Values estimated by a neural network for possibly hypothetical materials

trigonal BaZn₂F₆ (P-31m, No. 162) was studied in ML-r2SCAN, where its electron band mass equals 0.5 mₑ.
trigonal NaSr₂FeAg₃F₁₄ (P3m1, No. 156) was studied in ML-r²SCAN+U, where its electron band mass equals 4 mₑ.
Within ML-r²SCAN+U, monoclinic ZnMnIn₂O₆ (P2₁/c, No. 14) is found to have an electron band mass of 1.5 mₑ.
Within ML-r²SCAN+rVV10, triclinic C₅H₄Br₁₃Cu₅N (P-1, No. 2) is found to have an electron band mass of 14 mₑ.